Estimates for ideal, clean interfaces

When a Ta2B (211) (I4/mcm)/Ba3In2O6 (001) (I4/mmm) stack is calculated with ML-estimated r²SCAN+rVV10 (remark: this method failed a lab check: work of separation), the work of separation is 2 J/m².
We ran ML-estimated r²SCAN+rVV10 on a LaMg (110) (Pm-3m)/SrHg (111) (Pm-3m) stack and found that its work of separation is 1.4 J/m².
We ran ML-estimated r²SCAN+rVV10 on a ZrGeTe4 (010) (Cmc21)/MoS2 (0001) (P63/mmc) stack and found that its work of separation is 0.2 J/m².
We ran ML-estimated r²SCAN+rVV10 on a CaO (100) (Fm-3m)/B6O (01-12) (R-3m) stack and found that its work of separation is 1.1 J/m².
When a Co2FeAl (110) (Fm-3m)/Ir2Si (100) (Pnma) stack is calculated with ML-estimated r²SCAN+rVV10, the work of separation is 4 J/m².
When a NaMgAs (001) (P4/nmm)/NbRuSb (100) (F-43m) stack is calculated with ML-estimated r²SCAN+rVV10, the work of separation is 1.1 J/m².
We ran ML-estimated r²SCAN+rVV10 on a Nb4AlC3 (0001) (P63/mmc)/LaRh2 (110) (Fd-3m) stack and found that its work of separation is 4.1 J/m².
We ran ML-estimated r²SCAN+rVV10 on Pm-3m YB6(111) on P21/c MoO2(100) and found that its work of separation is 2.2 J/m².
We ran ML-estimated r²SCAN+rVV10 on a TlI (001) (Cmcm)/Li2Te (111) (Fm-3m) stack and found that its work of separation is 0.3 J/m².
When P63/mmc Zr3Al3C5(0001) on I-42m Zr3GeO8(101) is calculated with ML-estimated r²SCAN+rVV10 (remark: this method failed a lab check: work of separation), the work of separation is 2.6 J/m².
We ran ML-estimated r²SCAN+rVV10 on Fddd TiSi2(111) on P63/m Si3N4(10-10) (remark: this method failed a lab check: work of separation) and found that its work of separation is 2.1 J/m².
We ran ML-estimated r²SCAN+rVV10 on a Zn (0001) (P63/mmc)/La4Ti3O12 (0001) (R-3) stack (remark: this method failed a lab check: work of separation) and found that its work of separation is 0.7 J/m².